# Properties predicted by machine learning for real and hypothetical materials (not calculations)

At the ML-r²SCAN+rVV10 level, amorphous Mo64Au36 oxide (remark: a learned potential made the glass) shows a formation energy of -1.9 eV per atom.